At the ML-r2SCAN on a learned potential's paths level, Gd migration by the vacancy mechanism in GdPaO4 [C2/c] (charge: 3, path: the easiest) shows a migration barrier of 3.38 eV.